# Properties predicted by machine learning for materials that may not exist

With ML-r2SCAN, we obtain for Ti2SiC3 in R3m a theoretical density of 4.34 g/cm^3.